Surrogate-model predictions for possibly hypothetical materials (not calculations):

formula, space group, method, C12 [GPa]
monoclinic ScLi2In, No. 7, ML-r²SCAN, 25
CZn3Al9, C2/m, ML-r²SCAN, 64
tetragonal BiHfGe2O8, No. 119, ML-r²SCAN, 54
orthorhombic Ge8NiIn2, No. 71, ML-r²SCAN, 46
trigonal La9Rh2Si3, No. 164, ML-r²SCAN, 36
monoclinic TiFeMo4, No. 12, ML-r²SCAN, 148
trigonal NiGeF6, No. 163, ML-r2SCAN+U, 23
tetragonal WPt4Pd3, No. 139, ML-r²SCAN, 209
tetragonal LaAuGe3, No. 107, ML-r²SCAN, 76
monoclinic Ti2NiSi2, No. 12, ML-r²SCAN, 133
rhombohedral Bi3FePt4O14, No. 166, ML-r2SCAN+U, 139
CaFeTiO4, P4122, ML-r2SCAN+U, 92
rhombohedral HfFe3, No. 166, ML-r²SCAN, 100
cubic Ag6ZnO8, No. 225, ML-r²SCAN, 106
hexagonal SrSnSe2, No. 194, ML-r2SCAN+rVV10, 31
tetragonal CoRhAs2, No. 123, ML-r²SCAN, 126